Surrogate-model predictions

bcc cesium(110)/hexagonal chromium aluminum carbide (10-10) stack; estimated r2SCAN+rVV10; interface separation energy 0.77 J/m²
rhombohedral nickel subsulfide (01-12)/orthorhombic scandium monogermanide (010) stack; estimated r2SCAN+rVV10; interface separation energy 2.86 J/m²
Pm-3m NiAl(110) on I4mm Pb2ZrTiO6(110) [perovskite (100)]; estimated r2SCAN+rVV10 (remark: this method failed a lab check: work of separation); interface separation energy 1.43 J/m²
P-3m1 CaCd2P2(0001) on P63mc GaN(0001)B; estimated r2SCAN+rVV10; interface separation energy 1.67 J/m²
Pnnm Ti2Se(100) on Fm-3m DyH2(110); estimated r2SCAN+rVV10; interface separation energy 1.76 J/m²
P-3m1 MgAl2C2(10-11) on Cmc21 Bi2GeO5(110); estimated r2SCAN+rVV10; interface separation energy 1.48 J/m²
hexagonal Zr5Si3(0001)/hexagonal lanthanum(0001) stack; estimated r2SCAN+rVV10; interface separation energy 2.52 J/m²
P63/mmc Cr2AlC(0001) on I4/mmm TiAl3(101); estimated r2SCAN+rVV10; interface separation energy 4.35 J/m²
stannite silver zinc tin sulfide (001)/tetragonal Na2HgO2(001) stack; estimated r2SCAN+rVV10; interface separation energy 0.54 J/m²
rock-salt indium monotelluride (110)/cubic actinium dihydride (110) stack; estimated r2SCAN+rVV10; interface separation energy 1.73 J/m²
Fm-3m Th(111) on Pm-3m LaB6(111); estimated r2SCAN+rVV10; interface separation energy 2.43 J/m²
cubic lanthanum monoselenide (100)/tetragonal mercuric iodide (001) stack; estimated r2SCAN+rVV10 (remark: this method failed a lab check: work of separation); interface separation energy 0.8 J/m²
hexagonal Ru2B3(10-11)/hexagonal NbAu2(10-11) stack; estimated r2SCAN+rVV10; interface separation energy 3.72 J/m²
hexagonal beryllium(10-10)/CsCl-type TbZn(100) stack; estimated r2SCAN+rVV10; interface separation energy 2.9 J/m²
orthorhombic YGe(001)/titanium disilicide (111) (Fddd) stack; estimated r2SCAN+rVV10; interface separation energy 2.05 J/m²
orthorhombic strontium hafnate (010)/tetragonal zinc tin phosphide (100) stack; estimated r2SCAN+rVV10; interface separation energy 0.6 J/m²
cubic SrTl(110)/monoclinic cobalt monogermanide (110) stack; estimated r2SCAN+rVV10; interface separation energy 1.95 J/m²
zinc(0001)–tungsten carbide-structured molybdenum monocarbide (10−11) interface; estimated r2SCAN+rVV10 (remark: this method has passed no lab check, and failed one on pairs that react); work of interfacial separation per unit area 2.48 J/m²
tetragonal titanium trialuminide (112)/cubic cesium hexachlorostannate (100) stack; estimated r2SCAN+rVV10 (remark: this method failed a lab check: work of separation); interface separation energy 0.3 J/m²
P63/mcm Ti5Si3(10-10) on Pnma ZrGe(001); estimated r2SCAN+rVV10; interface separation energy 3.12 J/m²
Co(0001) on Ta-ended TaN(0001) (tungsten carbide structure); estimated r2SCAN+rVV10 (remark: this method has passed no lab check, and failed one on pairs that react); work of interfacial separation per unit area 5.85 J/m²
Pm-3m FeRh(100) on I4/mmm XeF2(101); estimated r2SCAN+rVV10 (remark: this method failed a lab check: work of separation); interface separation energy 6.81 J/m²
P213 PdGa(110) on Fd-3m ZnFe2O4(110); estimated r2SCAN+rVV10 (remark: this method failed a lab check: work of separation); interface separation energy 1.77 J/m²
hexagonal titanium monoselenide (10-10)/orthorhombic chrome carbide (001) stack; estimated r2SCAN+rVV10; interface separation energy 2.66 J/m²
cubic lanthanum tristannide (100)/trigonal BaMg2Sb2(10-11) stack; estimated r2SCAN+rVV10 (remark: this method failed a lab check: work of separation); interface separation energy 0.98 J/m²
hexagonal scandium monotelluride (10-13)/hexagonal manganese telluride (0001) stack; estimated r2SCAN+rVV10 (remark: this method failed a lab check: work of separation); interface separation energy 1.06 J/m²
layered lithium niobite (0001)/orthorhombic lanthanum ferrite (110) stack; estimated r2SCAN+rVV10; interface separation energy 1.62 J/m²
I4/mmm TaNi2(110) on Pbam Ru5Si3(110); estimated r2SCAN+rVV10; interface separation energy 4.81 J/m²
α-Al(111)/cubic rhodium silicide (100) stack; estimated r2SCAN+rVV10; interface separation energy 2.45 J/m²
Fm-3m CdF2(111) on P3121 BaZnO2(10-10); estimated r2SCAN+rVV10; interface separation energy 1.25 J/m²
rock-salt thorium monophosphide (100)/cubic rubidium germanium iodide (100) stack; estimated r2SCAN+rVV10 (remark: this method failed a lab check: work of separation); interface separation energy 0.68 J/m²
cubic TiRu(100)/cubic rubidium hexachlorostannate (110) stack; estimated r2SCAN+rVV10 (remark: this method failed a lab check: work of separation); interface separation energy 1.89 J/m²